Formula	Symmetry	Case	Method	Remark	Result
a-Mg0.5Si0.5O0.91N0.39/4H-SiC interface	-	-	ML-r²SCAN with hybrid band edges	a learned potential made the glass; this method failed a lab check	Ec(insulator) - Ec(semiconductor) 1.4 eV
junction between AlAs and Zn0.8125Cd0.0625Mg0.125Se, pseudomorphic on Zn0.75Cd0.25Se(001)	-	-	ML-HSE06 + spin-orbit coupling	this method failed a lab check	Ec(second layer) - Ec(first layer) -0.2 eV
Mg3TaN4	#221	(100) face	an ML model of the study of adsorption in HSE06 (starting from r²SCAN's structures)	-	nitrogen adsorption energy calculated with the HSE06 hybrid functional 1.1 eV
La3Sn7 on InAs(110)	-	-	ML-DFT (r2SCAN)	-	interfacial energy γ 0.0 J/m^2
PbZrO3 (001) on AgBr (100)	-	-	ML-r²SCAN+rVV10 with HSE06 band edges	-	Ev(film) - Ev(substrate) -1.0 eV
Sr4IrO6	#167	-	ML-PBEsol+U	-	static dielectric constant κ 17
Sr2PdP3	#14	(211) face	ML-DFT (r2SCAN)	-	workfunction 3.6 eV
Pr3Co2Ge4	C2/m	-	ML-DFT (r2SCAN)	-	plasma frequency ωp 1.9 eV
Li2BeSiSe4	#121	lithium monovacancy	ML-hybrid DFT (HSE06)	further charges may be stable	acceptor level (−1/0) above Ev 0.5 eV
Si3Al on an a-ZrO2 substrate	-	-	ML-DFT (r2SCAN)	a learned potential made the glass; this method failed a lab check	effective work function of the metal on the dielectric 3.7 eV
a-InGeTeSe (atomic ratio In:Ge:Te:Se = 8:12:15:65)	-	-	ML-r²SCAN+rVV10	a learned potential made the glass	mass density (ρ) 4.8 g/cm3
CaTi4N6	#12	interstitial zinc, in the growth that favours it most	ML-r²SCAN+rVV10 with HSE06 band edges	further charges may be stable	defect formation energy E^f for a mid-gap Fermi level 1.0 eV
Zr2TaGe2B2	R-3m	-	ML-DFT (r2SCAN)	-	estimated E_gap 0.0 eV
Cu2CdGeTeSe3	Cm	In on Cd's site	ML-r²SCAN+rVV10 with HSE06 band edges	further charges may be stable	acceptor level (−1/0) above Ev 1.0 eV
Ti2TeO6	#5	-	ML-DFT (r2SCAN)	-	r2SCAN high-frequency relative permittivity 6.1
Sr3MoO6	#148	-	ML-DFT (r2SCAN)	-	me* 2.1 m₀